# Properties predicted by machine learning for real and hypothetical materials (not simulated directly)

1. SnGa2Cu9 in P4/mmm, #123: ML-r²SCAN ħω_p 7.94 eV
2. GaAlAs2 in R3m, (11-20) surface: ML-r²SCAN IP 5.42 eV
3. melt-quenched amorphous Ta0.48Bi0.39Si0.13O2.04: ML-r2SCAN+rVV10 (remark: a learned potential made the glass) formation energy -2.50 eV/atom
4. KAg2Ga9 in P6/mmm, K migration by the vacancy mechanism, path: the easiest: ML-r2SCAN on a learned potential's paths migration energy 1.08 eV
5. polar orthorhombic hafnia-type ZrO2(100) covered by Li(110): ML-r2SCAN+rVV10 (remark: this method failed a lab check) work of separation W_sep 1.57 J/m^2
6. Zn2Al2LaNO5 in P21, #4: ML-r²SCAN directionally averaged lattice thermal conductivity κ_l at 300 K for a monoisotopic composition (Peierls–Boltzmann equation, r2SCAN) 3.5 W/(m K)
7. Ti6ZnN4 in Cmcm, #63: ML-r²SCAN intrinsic resistivity at 300 K 56 μΩ·cm
8. ZnGa2HfS6 in P-1: ML-r2SCAN+rVV10 enthalpy of formation -1.10 eV/atom
9. TlZnN3O6 in R3, #146: ML-HSE06 predicted band gap E_g 3.75 eV
10. melt-quenched amorphous Si0.74As0.26: ML-r2SCAN+rVV10 (remark: a learned potential made the glass) formation energy 0.10 eV/atom
11. Fd-3m MgAl2O4(100) contacted by P-421c Pd4Se(100): ML-r2SCAN+rVV10 with HSE06 band edges (remark: this method failed a lab check) barrier height Φ_Bn 3.55 eV
12. Ta2Fe7CoNi6Rh in C2/m, (111) surface: ML-r²SCAN work function 4.33 eV
13. Zn2CaGe6O12 in P21, #4: ML-HSE06 ε(0) 9.8
14. Hf8B5AsN4 in P63/mmc, #194: ML-r²SCAN B_0 239 GPa
15. TcZr31N32 in Pm-3m, #221: ML-r²SCAN enthalpy of formation -1.89 eV/atom
16. Dy2VO5 in Pnma: ML-r2SCAN+U B_0 151 GPa
17. amorphous ZrO2 covered by largely disordered Zr3Hf: ML-r²SCAN (remark: a learned potential made the glass) ideal work of separation with unrelaxed surfaces 4.56 J/m^2
18. melt-quenched amorphous La0.52Hf0.36Si0.12O1.74: ML-r2SCAN with HSE06's shift (remark: a learned potential made the glass; this method failed a lab check) predicted optical band gap (Tauc) 5.54 eV
19. BAl3Sb4 in P-43m, V on B's site, in the growth that favours it most: ML-r2SCAN+rVV10 with HSE06 band edges (remark: further charges may be stable) E_form (E_F at midgap) 1.40 eV
20. TiGe3O8 in Immm, #71, neutral vacant oxygen site, O-rich: ML-r²SCAN defect formation enthalpy ΔH_f 4.74 eV
21. In8Mn4La in I4/mmm, #139: ML-r²SCAN predicted band gap E_g 0.00 eV
22. yttrium(III) nitride in Fm-3m, #225: ML-r²SCAN mean linear CTE at 300 K 8.7 10⁻⁶/K
23. C8H17NSSi in P-1, #2: ML-r2SCAN+rVV10 shear modulus 4.54 GPa
24. NiSi2(110)–ML h-BN interface: ML-r2SCAN+rVV10 work of separation without relaxation 0.32 J/m^2